Machine-learning estimates, not calculations

polar orthorhombic HfO2 (Pca21), substitutional Si on the Hf site paired with Be at a site normally held by Hf at nearest-neighbour distance | estimated HSE06 (remark: shallow levels aren't counted) | E(0/-2) − E_VBM 1.65 eV
2H-WSe2, Sn substituting for W paired with the P_Se substitutional defect at nearest-neighbour distance | ML-predicted HSE06 (remark: shallow levels aren't counted) | -1/-2 level, VBM-referenced 0.85 eV
α-quartz SiO2 (P3221), vacancy on the O sublattice with an extra H atom between lattice sites as its nearest neighbour | ML-predicted HSE06 (remark: shallow levels aren't counted) | +3/+1 level relative to the VBM 1.3 eV
bulk 2H-WS2, Ge_W-F_i pair | estimated HSE06 (remark: shallow levels aren't counted) | -2/-3 level, VBM-referenced 1.14 eV
4H-SiC (P63mc), nearest-neighbour pair of Mn substituting for Si and the O_C substitutional defect | ML-HSE06 (remark: shallow levels aren't counted) | transition level above valence band (0/-1) 2.7 eV
monoclinic ZrO2, 1NN complex of the As_O substitutional defect with Al substituting for Zr | ML-estimated HSE06 (remark: shallow levels aren't counted) | +4/+2 ionization level above the VBM 2.15 eV
bixbyite Y2O3, Cd on Y's site next to Zr on Y's site | ML-HSE06 (remark: shallow levels aren't counted) | transition level above valence band (+2/+1) 0.51 eV
hexagonal La2O3 (P-3m1), Si_La substitution beside Ni at a La site | ML-HSE06 (remark: shallow levels aren't counted) | -1/-2 level, VBM-referenced 4.15 eV
beta-Si3N4, Y_Si-H_i pair | surrogate HSE06 (remark: shallow levels aren't counted) | transition level above valence band (+1/0) 0.13 eV
zinc-blende BAs, Al on B's site next to interstitial H | ML-HSE06 (remark: shallow levels aren't counted) | +1/0 level relative to the VBM 0.83 eV
zircon, ZrSiO4, complex of a C atom occupying a Si site and Na replacing a Si atom | surrogate HSE06 (remark: shallow levels aren't counted) | transition level above valence band (+1/0) 1.21 eV
diamond cubic Si (Fd-3m), Na at an interstitial site paired with one Cu atom in an interstitial position at nearest-neighbour distance | estimated HSE06 (remark: shallow levels aren't counted) | transition level above valence band (+2/+1) 0.63 eV
α-Al2O3 (R-3c), nearest-neighbour configuration of substitutional C on the Al site and Cu occupying one Al site | estimated HSE06 (remark: shallow levels aren't counted) | (-2/-3) level measured from the valence band maximum 5.75 eV
wurtzite GaN, nearest-neighbour pair of interstitial Be and an interstitial Ga atom | ML-HSE06 (remark: shallow levels aren't counted) | +3/+2 thermodynamic level (from VBM) 2.51 eV
cubic diamond (C), Cu interstitial beside Cl on the C site | ML-predicted HSE06 (remark: shallow levels aren't counted) | transition level above valence band (+3/+2) 0.1 eV
wurtzite BeO (P63mc), Si replacing a Be atom beside Cd in place of one Be atom | estimated HSE06 (remark: shallow levels aren't counted) | (0/-2) level measured from the valence band maximum 8.13 eV